# Output of a DFT surrogate (not simulated directly)

Task: estimate the ML-r2SCAN+U result for V2Zn4Fe2O11 (R3c) (at 300 K).
Answer: lattice contribution to thermal conductivity in the isotopically pure limit 4.3 W/(m K)

Q: What does ML-r2SCAN+U give for ScMnF4 (C2/c)?
A: The electron effective mass is 2.74 m₀.